# Predictions of a model fitted to DFT (not calculations)

Within ML-DFT (r2SCAN), K2Na2ZnSbAs (P2/c, monoclinic) is found to have a bulk modulus K of 17.7 GPa.
Ni10GaB3 (Fm-3m, cubic) was studied in ML-DFT (r2SCAN), where its bulk modulus K equals 236 GPa.